Neural-network predictions for real and hypothetical materials (not simulated directly)

[ML-r2SCAN] interface between Ag3Co and a-HfO2, interfacial oxygen 7 nm⁻² (remark: a learned potential made the glass; this method failed a lab check): effective metal work function = 5.7 eV
[ML-r2SCAN] interface between Ta3Sc and a-ZrO2, interfacial oxygen 4.5 nm⁻² (remark: a learned potential made the glass; this method failed a lab check): effective metal work function = 3.7 eV
[ML-r2SCAN] interface between Rh3Pt and a-HfO2 (remark: a learned potential made the glass; this method failed a lab check): effective metal work function = 4.8 eV
[ML-r2SCAN] interface between LaTa and a-ZrO2 (remark: a learned potential made the glass; this method failed a lab check): effective metal work function = 3.6 eV
[ML-r2SCAN] crystalline W3Ir on amorphous HfSiO4 (remark: a learned potential made the glass; this method failed a lab check): effective metal work function = 4.6 eV
[ML-r2SCAN] interface between Ni3Ir and a-HfO2 (remark: a learned potential made the glass; this method failed a lab check): effective metal work function = 4.4 eV
[ML-r2SCAN] Sn3Re on amorphous ZrO2 with 4.5 O/nm² between them (remark: a learned potential made the glass; this method failed a lab check): effective metal work function = 4.5 eV
[ML-r2SCAN] interface between Ta3W and a-ZrO2 (remark: a learned potential made the glass; this method failed a lab check): effective metal work function = 3.9 eV